Rough figures, taken from calculations and perturbed at random

TiC, mobile interstitial He, rock-salt; approximate r2SCAN; migration barrier (in all three dimensions) 0.79 eV
wurtzite BeO, substitutional In on the Be sublattice diffusing with a Be vacancy in charge state -1; approximate HSE06; hopping barrier for long-range diffusion (within the (0 0 1) plane) 2.19 eV
YF3 in Pnma, mobile interstitial H, q = -1, orthorhombic; approximate HSE06; migration barrier (in all three dimensions) 0.81 eV
wurtzite GaN, B on interstitial sites, q = +3; approximate HSE06; migration barrier (within the (0 0 1) plane) 1.24 eV